According to ML-r2SCAN, Y3Al8 (C2/m) (remark: probably metallic, and in good metals electrons carry most of the heat) has a lower limit of lattice thermal conductivity of 1.09 W/m·K.